Q: What does ML-r2SCAN+rVV10 with HSE06 band edges give for the Ag (111)/single-layer α-In2Se3 (octahedral In down) junction (remark: this method failed a lab check)?
A: The electron injection barrier is -0.55 eV.

Task: estimate the ML-r2SCAN+U result for a neutral Vac_Mn center in BaLaMn2O5 (P4/nmm, No. 129) (Mn-rich conditions).
Answer: defect formation enthalpy ΔHf 2.45 eV

Q: What does ML-DD-RSH-CAM give for a Ba_Sr center in Sr2ScGaO5 (Imma, No. 74) (remark: further charges may be stable)?
A: The (0/-) charge transition level above the VBM is 5.59 eV.

Task: estimate the ML-r2SCAN+rVV10 result for 2L-SrB2Se6 (remark: this method failed a lab check).
Answer: ideal work of separation 0.353 J m-2

Q: What does ML-DFT (r2SCAN) give for CoIn6Al2 (P-3, No. 147)?
A: The estimated electronic band gap is 0.00 eV.

Q: What does ML-HSE06 + spin-orbit coupling give for Zn0.8125Cd0.1875S0.1875Se0.8125/In0.1875Al0.8125As0.5625P0.4375 on GaAs0.625P0.375(001) (remark: this method failed a lab check)?
A: The valence band step from In0.1875Al0.8125As0.5625P0.4375 to Zn0.8125Cd0.1875S0.1875Se0.8125 is -0.40 eV.

Q: What does ML-r2SCAN+rVV10 give for KNa4CeP2Se8 (P-1, No. 2) (300 K)?
A: The isotope-pure lattice thermal conductivity (LTC) is 0.50 W/(m K).

Task: estimate the ML-HSE06 + spin-orbit coupling result for the AlAs0.25Sb0.75–Al0.9375Ga0.0625As heterointerface, (001) orientation, at the in-plane lattice constant of GaSb (remark: this method failed a lab check).
Answer: conduction band step from AlAs0.25Sb0.75 to Al0.9375Ga0.0625As -0.46 eV

Task: estimate the ML-DFT (r2SCAN) result for CaSn(PO4)2 (C2/m) (remark: without LO-TO splitting).
Answer: highest optical phonon frequency at Γ 1212 cm⁻¹

Q: What does ML-DFT (r2SCAN) give for a stack with a mixed oxide of aluminum (50%) and ytterbium (50%) between amorphous SiO2 and amorphous HfO2 (remark: a learned potential made the glass; this method failed a lab check; the HfO2 is largely crystalline)?
A: The Vt shift is -0.084 V.

Task: estimate the ML-r2SCAN+rVV10 with HSE06 band edges result for Cd (0001) bonded to BaO-terminated BaZrO3 (001).
Answer: electron injection barrier 1.84 eV

Task: estimate the ML-hybrid DFT (HSE06) result for InHfVO6 (C2/c, No. 15).
Answer: estimated electronic band gap 3.14 eV

Task: estimate the ML-r2SCAN+U result for SrCo3(P2O7)2 (P21/c, No. 14).
Answer: estimated electronic band gap 3.57 eV

Task: estimate the ML-DFT (r2SCAN) result for a neutral Vac_Mn center in Mn6LaSi (C2/m, No. 12) (Mn-rich conditions).
Answer: defect formation enthalpy ΔHf 1.05 eV

Task: estimate the ML-r2SCAN+rVV10 result for amorphous In71Ga16Ca13 oxide (remark: a learned potential made the glass).
Answer: elastic modulus 103 GPa

Q: What does ML-RPBE give for the (001) surface of TiMg2B2 (P4/mbm)?
A: The RPBE adsorption energy of CO is -1.22 eV.

Task: estimate the ML model of a dielectric-dependent hybrid + spin-orbit coupling result for BaTiO3/KTa0.5Nb0.5O3 on LaAlO3(001) (remark: this method failed a lab check).
Answer: conduction band step from BaTiO3 to KTa0.5Nb0.5O3 -0.32 eV

Q: What does ML-r2SCAN with HSE06's shift give for non-crystalline ZrSiOx (Zr:Si = 56:44) (remark: a learned potential made the glass; this method failed a lab check)?
A: The estimated Tauc-plot optical bandgap is 5.47 eV.

Q: What does ML-DFT (r2SCAN) give for AgZn3Ga3 (P63/m, No. 176)?
A: The estimated electronic band gap is 0.00 eV.

Q: What does ML-r2SCAN with hybrid band edges give for the single-layer MoSe2/a-Zr0.8Al0.2O1.9 interface (remark: a learned potential made the glass; this method failed a lab check)?
A: The conduction band offset (barrier for electrons) is 1.54 eV.

Task: estimate the ML-hybrid DFT (HSE06) result for the (110) facet of PbTcO3 (P41, No. 76) (from the bulk band edges).
Answer: VBM depth below vacuum 5.15 eV

Task: estimate the ML-hybrid DFT (HSE06) result for Rb2MgFe2NiAs2O11 (P1, No. 1).
Answer: estimated electronic band gap 3.83 eV

Q: What does an ML model of a dielectric-dependent hybrid + spin-orbit coupling give for the β-Al0.25In0.25Ga1.5O3–β-In0.25Ga1.75O3 heterointerface, (001) orientation, at the in-plane lattice constant of β-Al1.25Ga0.75O3 (remark: this method failed a lab check)?
A: The valence band step from β-In0.25Ga1.75O3 to β-Al0.25In0.25Ga1.5O3 is 0.00 eV.

Q: What does ML-DFT (r2SCAN) give for Dy3Al2Ag (Amm2, No. 38) (remark: 4f levels left out)?
A: The estimated electronic band gap is 0.00 eV.

Q: What does ML-r2SCAN+rVV10 with HSE06 band edges give for the TaN (100)/single-layer SnS junction (remark: this method failed a lab check)?
A: The electron injection barrier is 0.72 eV.

Task: estimate the ML-HSE06 + spin-orbit coupling result for the In0.125Al0.875As0.75P0.25–In0.5Al0.5P heterointerface, (001) orientation, at the in-plane lattice constant of GaAs (remark: this method failed a lab check).
Answer: conduction band step from In0.125Al0.875As0.75P0.25 to In0.5Al0.5P 0.03 eV

Task: estimate the ML-DFT (r2SCAN) result for the (112) surface of YIr2Si2 (P4/mmm).
Answer: specific surface energy 1.85 J m-2

Task: estimate the ML-DFT (r2SCAN) result for crystalline Nb3VN4 on amorphous SiO2 (remark: a learned potential made the glass; this method failed a lab check).
Answer: EWF 3.68 eV

Q: What does ML-r2SCAN with HSE06 band edges give for LaIr2 on Ge(001) (remark: this method failed a lab check)?
A: The electron injection barrier is 0.40 eV.

Task: estimate the ML-DFT (r2SCAN) result for TiTa2Cr (P4/mmm).
Answer: formation energy 0.09 eV atom⁻¹

Task: estimate the ML-DFT (r2SCAN) result for the (001) facet of Ba2CaGe2O7 (P-421m, No. 113).
Answer: adsorption energy E_ads of F at the r2SCAN level 0.67 eV

Q: What does ML-HSE06 + spin-orbit coupling give for the Ge–Si0.9375Ge0.0625 heterointerface, (110) orientation, at the in-plane lattice constant of In0.25Ga0.75As (remark: this method failed a lab check)?
A: The valence band step from Si0.9375Ge0.0625 to Ge is 0.53 eV.